crystalline Nb₃NiN₄–amorphous HfO₂ interface, interfacial oxygen 7 nm⁻² / ML-r²SCAN (remark: a learned potential made the glass; this method failed a lab check) / EWF 5.29 eV